# Predictions of a model fitted to DFT for real and hypothetical materials

We ran ML-DFT (r2SCAN) on LaPdPtSc (space group P-3m1) and found that its calculated density is 9.07 g/cm^3. We ran ML-r²SCAN+rVV10 on Mg₃Sr₃Sb₂N₂ (space group P6₃/mmc) and found that its bulk modulus is 59 GPa. We ran ML-r²SCAN+rVV10 on Sr₂PoF₂ (space group P-3m1) and found that its electron eff. mass (ab plane) is 0.36 mₑ. When AgCo₄AlSe₈ (space group F-43m) (at a temperature of 300 K) is calculated with ML-DFT (r2SCAN), the upper cut-off frequency enclosing 50% of the integrated spectral thermal conductivity κ(ω) is 41.1 cm^-1. When Y₃SiN₃Se₂ (space group R-3) is calculated with ML-DFT (r2SCAN), the valence-band separation Ev1 − Ev2 is 0.012 eV. We ran ML-DFT (r2SCAN) on Pb₃(TeO₃)₂I₂ (space group C2/c) and found that its C44 is 14.4 GPa. When Ba₂Ag₅Ge₄ (space group Fmmm) is calculated with ML-DFT (r2SCAN), the ρ0λ product is 24.3 ×10⁻¹⁶ Ω m². When EuPdTe2 (space group Cmcm) is calculated with ML-r²SCAN+U, the magnon bandwidth is 2.16 meV.